Nb₀.₈Bi₀.₂O₂.₃ glass; ML-r²SCAN+rVV10 (remark: a learned potential made the glass); formation energy E_f: -2.63 eV per atom
amorphous Sc89Mg11 oxide; ML-r²SCAN+rVV10 (remark: a learned potential made the glass); formation energy E_f: -3.68 eV per atom